Estimates from a network trained on simulations (not simulated directly)

When VCa2S3O2 (space group Pnma, #62) is calculated with ML-r2SCAN shifted to the HSE06 gap, the estimated blueshift of the absorption onset from the bandgap is 0.101 eV.

We ran ML-r²SCAN on Sc3CuPt4Sr2 (space group P-4m2, #115) and found that its worst-axis resistivity scaling figure of merit ρ0 × λ is 26.6 ×10⁻¹⁶ Ω m².

We ran ML-r²SCAN on Ga2In3CoPr3 (space group P-62m, #189) and found that its λ × ρ0 is 37.5 ×10⁻¹⁶ Ω m².

When In2Ir5Ca3 (space group P4/mbm, #127) is calculated with ML-r²SCAN, the E-modulus is 120 GPa.

When HfSr7GeO11 (space group P-1, #2) is calculated with ML-r2SCAN shifted to the HSE06 gap, the optical constant n at 589 nm is 1.88.

When CeCs3HI2Br6 (space group I4/mmm, #139) is calculated with ML-r2SCAN+rVV10, the spin-orbit-corrected cohesive energy E_coh is 3.09 eV atom⁻¹.

We ran ML-r²SCAN on PdPtCa2As2 (space group Pmmm, #47) and found that its visible transmittance T_vis at a film thickness of 10 nm is 35.6 %.

We ran ML-r²SCAN on MnV2Ti4 (space group R-3m, #166) and found that its ε″ (interband, 0.5 eV) is 74.